Machine-learning estimates, not calculations

crystal, space group, system, method, remark, result
monoclinic HfO2, P21/c, As on Hf's site next to In on Hf's site, ML-HSE06, shallow levels aren't counted, ε(0/-2) − E_V 3.49 eV
α-quartz SiO2, P3221, F substituting for O immediately neighbouring the K_Si substitutional defect, ML-HSE06, shallow levels aren't counted, transition level above valence band (-2/-4) 7.59 eV
wurtzite ZnO, -, Zn monovacancy paired with K substituting for Zn at nearest-neighbour distance, ML-HSE06, shallow levels aren't counted, "-2/-3 level, VBM-referenced 1.88 eV"